A fitted model's guesses for known or invented materials (not first-principles results)

We ran ML-r2SCAN on the (011) surface of LuV₂N₂ in Immm and found that its surface energy γ is 2.2 J/m^2.